Estimated by a model fitted to DFT

Compound & Symmetry & System & Method & Remark & Result \\
\hline
α-alumina & #167 & Fe$_{Al}$-Zn$_{Al}$ pair & surrogate HSE06 & shallow levels aren't counted & (+2/+1) level relative to the valence band maximum 0.2 eV \\
4H-silicon carbide & #186 & Pt$_{C}$-Sc$_{Si}$ pair & surrogate HSE06 & shallow levels aren't counted & (+2/+1) level relative to the valence band maximum 0.61 eV \\
ZB gallium arsenide & - & Ta$_{Ga}$-H$_{i}$ pair & ML-estimated HSE06 & shallow levels aren't counted & (+3/+1) level relative to the valence band maximum 0.02 eV \\
CuAu-I ordered InGaAs2 & P-4m2 & vacancy of As next to interstitial Na, an ordered alloy & surrogate HSE06 & shallow levels aren't counted & (+2/0) level relative to the valence band maximum 0.46 eV \\
monoclinic ZrO2 & P21/c & Sc on Zr's site next to interstitial Fe & ML-estimated HSE06 & shallow levels aren't counted & (+1/0) level relative to the valence band maximum 2.55 eV \\
cubic carbon (C) & #227 & F$_{i}$-Mn$_{i}$ pair & estimated HSE06 & shallow levels aren't counted & (+1/0) level relative to the valence band maximum 2.9 eV \\
bixbyite indium oxide & #206 & I$_{O}$-Mn$_{In}$ pair & estimated HSE06 & shallow levels aren't counted & (+3/+2) level relative to the valence band maximum 0.4 eV \\
wurtzite GaN & P63mc & W on Ga's site next to a vacancy of Ga & ML-predicted HSE06 & shallow levels aren't counted & (0/-1) level relative to the valence band maximum 2.6 eV \\
cubic BN & - & Zn on B's site next to interstitial C & ML-predicted HSE06 & shallow levels aren't counted & (-1/-2) level relative to the valence band maximum 4.99 eV \\
monoclinic IGZO (InGaZnO$_4$) & #10 & Mn$_{In}$-Sn$_{Ga}$ pair, an ordered alloy & ML-predicted HSE06 & shallow levels aren't counted & (+2/+1) level relative to the valence band maximum 0.57 eV \\
HfO2 & Pca21 & Cd on Hf's site next to Si on Hf's site & surrogate HSE06 & shallow levels aren't counted & (+1/0) level relative to the valence band maximum 0.74 eV \\
bromellite (beryllium oxide) & - & La$_{Be}$-Be$_{i}$ pair & ML-estimated HSE06 & shallow levels aren't counted & (+3/+1) level relative to the valence band maximum 5.31 eV \\
cassiterite (tin dioxide) & - & As$_{Sn}$-Be$_{Sn}$ pair & ML-predicted HSE06 & shallow levels aren't counted & (0/-1) level relative to the valence band maximum 1.17 eV \\
zinc-blende gallium phosphide & - & F$_{P}$-Hf$_{Ga}$ pair & surrogate HSE06 & shallow levels aren't counted & (+3/+2) level relative to the valence band maximum 0.42 eV \\
diamond-cubic germanium & - & Cl$_{Ge}$-Te$_{Ge}$ pair & ML-predicted HSE06 & shallow levels aren't counted & (0/-1) level relative to the valence band maximum 0.75 eV \\
β-silicon nitride & - & Cd$_{Si}$-Va$_{N}$ pair & estimated HSE06 & shallow levels aren't counted & (+2/+1) level relative to the valence band maximum 0.04 eV \\
diamond cubic silicon & - & Ag$_{Si}$-Co$_{i}$ pair & ML-predicted HSE06 & shallow levels aren't counted & (0/-1) level relative to the valence band maximum 0.8 eV \\
wurtzite aluminum nitride & #186 & C$_{i}$-Cr$_{i}$ pair & surrogate HSE06 & shallow levels aren't counted & (+2/+1) level relative to the valence band maximum 1.85 eV \\
cubic boron arsenide & #216 & Sc$_{B}$-Va$_{As}$ pair & ML-predicted HSE06 & shallow levels aren't counted & (0/-1) level relative to the valence band maximum 1.13 eV \\
wurtzite zinc oxide & - & Sn$_{Zn}$-Fe$_{i}$ pair & ML-predicted HSE06 & shallow levels aren't counted & (+2/+1) level relative to the valence band maximum 2.02 eV \\
α-quartz SiO2 & P3221 & N on O's site next to interstitial C & ML-HSE06 & shallow levels aren't counted & (-1/-3) level relative to the valence band maximum 6.99 eV \\
bixbyite yttrium oxide & - & Nb$_{Y}$-Se$_{O}$ pair & estimated HSE06 & shallow levels aren't counted & (0/-1) level relative to the valence band maximum 5.42 eV \\
A-lanthanum oxide & - & Ca$_{La}$-Cr$_{i}$ pair & estimated HSE06 & shallow levels aren't counted & (+2/+1) level relative to the valence band maximum 2.14 eV \\
sinoite (disilicon dinitride oxide) & - & As$_{O}$-Ba$_{Si}$ pair & estimated HSE06 & shallow levels aren't counted & (+3/+1) level relative to the valence band maximum 0.87 eV \\